Estimates, from a fitted model

# ML-estimated lattice constant a [Å]; ML-estimated Debye temperature [K]; ML-estimated CTE [10⁻⁶/K]; ML-estimated highest zone-center phonon frequency [cm⁻¹]
Ca0.6Mg0.4O (#225) 4.121, 710, 11.8, 492
MnAlInO4 (Fd-3m) 8.07, 520, 6.3, 720
Cd0.4Zn0.6SnF6 (R-3) 5.486, 285, 23.5, 622
Sc3Ga0.77Cu0.23N0.91 (#221) 5.102, 499, 10.0, 526
Li0.21Na0.79NiO2 (#166) 3.235, 472, 13.5, 621
Nb0.99Mn0.01O2 (P63/mmc) 10.65, 574, 4.6, 781
K2Sr(CO3)2 (#166) 5.824, 328, 24.8, 1419
Tb2Ir6P4Pt (#166) 7.47, 277, 9.0, 444